{"compound": "Ir2CuGe", "space_group": "Fm-3m", "method": "ML-r²SCAN", "shear modulus [GPa]": 80}
{"compound": "CdRuN2", "space_group": "Pna2_1", "system": "ruthenium antisite on the cadmium site", "method": "ML-r2SCAN with HSE06 band edges", "remark": "further charges may be stable", "(1+/0) defect level above the top of the valence band [eV]": 0.84}